Estimates, from a fitted model

# ML-estimated heat of formation [eV/at.]; ML-estimated linear coefficient of thermal expansion [ppm/K]; ML-estimated Young modulus [GPa]
HgGa | -0.03, 32.8, 21.0
Cl2 Ge1 O1 | -1.31, 25.6, 16.2
Cl<sub>1.47</sub>Ti<sub>1.53</sub>O<sub>6</sub> | -1.40, 24.5, 47.4
Al2 Eu1 Se4 | -1.51, 12.5, 52
Bi2 Mn3 | -0.03, 23.5, 51
I3 Na1 Rb2 | -1.63, 42.9, 15.0
B2 O4 Zn1 | -2.52, 5.7, 257
Fe1 Ga6 Ni1 | -0.28, 14.5, 154
Br1 F1 Sn1 | -1.59, 28.0, 24.3
KTa0.69Nb0.31O3 | -2.90, 7.4, 245
Ge23 Rb4 | -0.09, 15.6, 75
La5Yb3 | -0.06, 13.0, 30.5
Mg<sub>0.18</sub>Fe<sub>2.82</sub>O<sub>4</sub> | -1.76, 10.0, 176
Cl8 Hf5 | -1.72, 17.3, 59
C2 Nb1 | -0.34, 6.4, 495
H1 Hg1 N1 | 0.27, 18.6, 36.1
Al1 B1 Pt1 | -0.52, 8.3, 167
La1 Rh1 | -0.71, 10.6, 57
Bi1 Na1 O1 S1 | -1.15, 19.7, 60
Ga1 Ti1 | -0.48, 11.4, 192
Sb5Te | -0.07, 14.7, 53
Cl6 Pb1 Sr1 | -1.57, 26.3, 23.3
Ag1 Fe1 O8 Se2 [C2/m] | -0.91, 10.9, 68
Ba<sub>0.03</sub>Eu<sub>0.97</sub>O | -3.15, 15.5, 136
N4 Ni3 | 0.17, 10.7, 214
F4 Rb1 Rh1 | -2.28, 16.8, 67
Br2 N8 Zn13 | -0.29, 12.6, 134
B5 Ba1 | -0.45, 6.3, 288
C6 Cr1 S6 | 0.24, 16.4, 17.7
Ni0.9Cu0.1O | -1.21, 11.1, 214
Br1 Ho1 O1 | -3.29, 16.8, 69
Pt2 Sc1 | -1.01, 9.8, 227